Machine-learning estimates, not calculations

I41md TaAs(001) on P63/m Nb3S4(11-20) by ML-r2SCAN+rVV10 -> work of separation 2.79 J/m²
Pm-3m HfRu(110) on Cmcm BaPd(010) by ML-r2SCAN+rVV10 -> work of separation 1.97 J/m²
Ta2N(0001)/BaCO3(001) interface by ML-r2SCAN+rVV10 (remark: this method failed a lab check: work of separation) -> work of separation 0.82 J/m²
ZrSi(010)/ScRh3(110) interface by ML-r2SCAN+rVV10 -> work of separation 4.31 J/m²
WC(11-20)/TaO2(100) interface by ML-r2SCAN+rVV10 -> work of separation 4.57 J/m²
Fm-3m Au(100) on I213 Hg3S2Cl2(100) by ML-r2SCAN+rVV10 (remark: this method failed a lab check: work of separation) -> work of separation 0.83 J/m²
YSb(100)/RuSb2(110) interface by ML-r2SCAN+rVV10 (remark: this method failed a lab check: work of separation) -> work of separation 0.79 J/m²
CsGeI3(11-20)/cubic ZrO2(110) interface by ML-r2SCAN+rVV10 -> work of separation 0.49 J/m²
I-42m V3S(100) on P4/nmm SrHCl(001) by ML-r2SCAN+rVV10 (remark: this method failed a lab check: work of separation) -> work of separation 0.77 J/m²
Cmc21 Rb2S3(100) on Pnma YF3(010) by ML-r2SCAN+rVV10 -> work of separation 0.49 J/m²
ScPt(111)/BaMgF4(010) interface by ML-r2SCAN+rVV10 (remark: this method failed a lab check: work of separation) -> work of separation 0.99 J/m²
Sc(0001) on LiCl(001) (rock salt structure) by ML-r2SCAN+rVV10 (remark: this method failed a lab check: a work of adhesion's change between two substrates) -> work of separation 0.58 J/m²